Within ML-DFT (r2SCAN), Ru5Rh3Ga in P63/mcm is found to have a Poisson ratio of 0.307. Within ML-DFT (r2SCAN), TiNbPt$_{3}$ in C2/c is found to have a Poisson ratio of 0.336. MgAlON in Pca2$_{1}$ was studied in ML-DFT (r2SCAN), where its Poisson ratio equals 0.278. Within ML-DFT (r2SCAN), Ge$_{2}$Pd$_{3}$S$_{8}$ in Pbam is found to have a Poisson ratio of 0.241.